Estimates, from a fitted model

ML-estimated resistivity [microhm-centimetres]:
YMgSb 60
Ta<sub>0.2</sub>Mo<sub>0.8</sub> 6.4
LaCo1.98As1.94P0.06 88
AlHf<sub>2</sub>N 32.9
CePtIn3.48Zn0.52 40.4
O<sub>2</sub>PdTa 40.5
HoCr4Al8 85
S<sub>3</sub>SrV 498
LaAl<sub>1.1</sub>Si<sub>0.9</sub> 46.4
CoGdGe<sub>3</sub> 57
Mn<sub>20</sub>Ni<sub>2</sub>Tb 158
Al<sub>4</sub>NiSi<sub>2</sub>Tm<sub>2</sub> 39.8
P<sub>3</sub>Zr<sub>4</sub> 109
Sr3Co4Ge4 110
AuGeMg 17.5
DyP<sub>4</sub>Rh<sub>6</sub> 110
La3Ga1.78Ni0.22B2N2.92 79
Nd3Mg2Cu 93
Sr<sub>8</sub>Ga<sub>7.77</sub>Si<sub>10</sub>Ge<sub>28.23</sub> 123
C<sub>2</sub>Ru 43.2
Dy<sub>0.9</sub>Y<sub>0.1</sub>As 73
Ni<sub>2</sub>Ru<sub>3</sub> 13.9
Ag<sub>5</sub>Ba<sub>3</sub>N 85
GaSb<sub>2</sub>Sc<sub>5</sub> 140
AlCo<sub>3</sub> 19.4
Dy1 Ge2 In1 Rh2 105
Ti2RuTe2 145
MnTi 58
AsEuNi (I4<sub>1</sub>md, no. 109) 164
Fe<sub>2</sub>MgSn 100
AsMnPd<sub>2</sub> 62
BIrNi<sub>2</sub> (P6<sub>3</sub>/mmc, no. 194) 42.8